ML estimates:

| Compound | Theory | Remark | Estimated optical band gap (Tauc) [eV] |
|---|---|---|---|
| melt-quenched amorphous Zr-Y-Nb-O (cation ratio Zr:Y:Nb = 61:27:12) | ML-r2SCAN with HSE06's shift | a learned potential made the glass; this method failed a lab check | 4.61 |
| melt-quenched amorphous arsenic-tellurium-selenium (24 at.% As, 52 at.% Te and 24 at.% Se) | ML-r2SCAN with HSE06's shift | a learned potential made the glass; this method failed a lab check | 0.79 |
| melt-quenched amorphous Hf<sub>22.9</sub>Si<sub>9.1</sub>La<sub>3.2</sub>O<sub>57.1</sub>N<sub>7.8</sub> | ML-r2SCAN with HSE06's shift | a learned potential made the glass; this method failed a lab check | 4.63 |
| melt-quenched amorphous Hf-Ta-Nb-O (cation ratio Hf:Ta:Nb = 56:34:10) | ML-r2SCAN with HSE06's shift | a learned potential made the glass; this method failed a lab check | 4.57 |
| melt-quenched amorphous bismuth-arsenic-sulfur (8 at.% Bi, 49 at.% As and 43 at.% S) | ML-r2SCAN with HSE06's shift | a learned potential made the glass; this method failed a lab check | 1.43 |
| melt-quenched amorphous germanium-antimony-tellurium-sulfur (31 at.% Ge, 13 at.% Sb, 3 at.% Te and 53 at.% S) | ML-r2SCAN with HSE06's shift | a learned potential made the glass; this method failed a lab check | 1.42 |
| melt-quenched amorphous Zr<sub>20.7</sub>Si<sub>12.6</sub>La<sub>5</sub>O<sub>37</sub>N<sub>24.7</sub> | ML-r2SCAN with HSE06's shift | a learned potential made the glass; this method failed a lab check | 3.58 |
| melt-quenched amorphous Pb-Nb-O (cation ratio Pb:Nb = 64:36) | ML-r2SCAN with HSE06's shift | a learned potential made the glass; this method failed a lab check | 3.46 |
| melt-quenched amorphous Pb-Ta-O (cation ratio Pb:Ta = 68:32) | ML-r2SCAN with HSE06's shift | a learned potential made the glass; this method failed a lab check | 3.35 |
| melt-quenched amorphous Y-Al-Hf-O (cation ratio Y:Al:Hf = 51:39:10) | ML-r2SCAN with HSE06's shift | a learned potential made the glass; this method failed a lab check | 5.66 |
| melt-quenched amorphous titanium-tellurium (31 at.% Ti and 69 at.% Te) | ML-r2SCAN with HSE06's shift | a learned potential made the glass; this method failed a lab check | 1.11 |
| amorphous As37Ge28Te35 | ML-r2SCAN with HSE06's shift | a learned potential made the glass; this method failed a lab check | 0.57 |
| amorphous Si49La29Sc22 oxynitride with 35% N | ML-r2SCAN with HSE06's shift | a learned potential made the glass; this method failed a lab check | 4.27 |
| amorphous Ge33P11Te56 | ML-r2SCAN with HSE06's shift | a learned potential made the glass; this method failed a lab check | 0.43 |
| melt-quenched amorphous tantalum-tellurium (11 at.% Ta and 89 at.% Te) | ML-r2SCAN with HSE06's shift | a learned potential made the glass; this method failed a lab check | 0.65 |
| amorphous Ti67Al25Si8 oxide | ML-r2SCAN with HSE06's shift | a learned potential made the glass; this method failed a lab check | 4.13 |